According to ML-r2SCAN, Ca16Nb15O48 (P-1, no. 2) has a modulus of hydrostatic compression of 175 GPa.
At the ML-r2SCAN level, Gd2Sc2Al3BO12 (R-3) shows a modulus of hydrostatic compression of 199 GPa.
According to ML-r2SCAN, Y3MgGaO7 (P2_1, no. 4) has a modulus of hydrostatic compression of 135 GPa.
According to ML-r2SCAN+U, NiPtHfRu6 (P4_2nm, no. 102) has a modulus of hydrostatic compression of 271 GPa.
At the ML-r2SCAN level, Ba3V3Si6Ni3W5 (Cm) shows a modulus of hydrostatic compression of 92 GPa.
According to ML-r2SCAN, Ca2ThFeCo6 (Pmc21) has a modulus of hydrostatic compression of 88 GPa.
At the ML-r2SCAN+U level, BaPr2CoO5 (Immm, no. 71) shows a modulus of hydrostatic compression of 128 GPa.
According to ML-r2SCAN, GaSnRuO6 (P-31c) has a modulus of hydrostatic compression of 206 GPa.